Estimated by a model fitted to DFT

Formula & Symmetry & Case & Theory & Remark & Result \\
\hline
HfO2 (hafnium oxide) & Pca21 & O_i-Na_Hf associate & estimated HSE06 & shallow levels aren't counted & transition level (3-/-) above E_v 1.94 eV \\
α-quartz SiO2 & - & Fe_i-C_Si associate & ML-predicted HSE06 & - & complex binding energy (C_Si× + Fe_i• -> (C_Si-Fe_i)•, energy cost of separating the pair) 0.81 eV \\
4H-SiC & - & Si_C-Au_Si associate & ML-predicted HSE06 & - & complex binding energy (Au_Si× + Si_C× -> (Au_Si-Si_C)×, energy cost of separating the pair) 1.68 eV \\
α-Al2O3 & R-3c & Sn on Al's site next to Zn on Al's site & ML-HSE06 & shallow levels aren't counted & double donor level (+/2+) above E_v 0.15 eV \\
β-Ga2O3 & C2/m & Fe_Ga-Al_Ga associate & ML-predicted HSE06 & - & complex binding energy (neutral defects, energy cost of separating the pair) 0 eV \\
Si & - & Co_i-Te_Si associate & ML-estimated HSE06 & - & complex binding energy (p-type limit, E_F = E_v, energy cost of separating the pair) -0.83 eV \\
tungstenite (WS2) & P63/mmc & F_i-Cu_W associate & ML-estimated HSE06 & shallow levels aren't counted & double acceptor level (2-/-) above E_v 0.6 eV \\
m-ZrO2 & - & Cl_O-Ag_Zr associate & ML-estimated HSE06 & - & complex binding energy (Ag_Zr× + Cl_O• -> (Ag_Zr-Cl_O)•, energy cost of separating the pair) 1.41 eV \\
zinc-blende GaAs & F-43m & In on Ga's site next to interstitial As & ML-estimated HSE06 & - & complex binding energy (neutral defects, energy cost of separating the pair) 0.08 eV \\
anatase TiO2 & - & W_Ti-Fe_Ti associate & estimated HSE06 & shallow levels aren't counted & donor level (0/+) above E_v 3.21 eV \\
rhombohedral perovskite LaAlO3 & - & Cl_i-Sr_La associate & ML-estimated HSE06 & - & complex binding energy (Sr_La′ + Cl_i• -> (Sr_La-Cl_i)×, energy cost of separating the pair) 0.48 eV \\
c-BN & - & Si_B-F_N associate & ML-HSE06 & shallow levels aren't counted & triple donor level (2+/3+) above E_v 2.12 eV \\
AlN (aluminum nitride) & - & Na_Al-Cl_N associate & surrogate HSE06 & shallow levels aren't counted & donor level (0/+) above E_v 0.86 eV \\